SnZnCu2S4 (I-42m) by ML-r²SCAN, quasi-harmonic to first order → mean linear thermal expansion at 300 K by r2SCAN 9.6 10⁻⁶/K
Bi4SnAs3(0001) slab (R3m) by ML-r2SCAN → surface energy 0.20 J/m2